Estimates from a network trained on simulations for known or invented materials:

At the ML-DFT-r2SCAN level, Pb2HgO2BrCl [Cm] shows a static relative permittivity of 25.3.

According to ML-r2SCAN+U and HSE06, Be3CoCu4O9Si [C2] has a static relative permittivity of 8.3.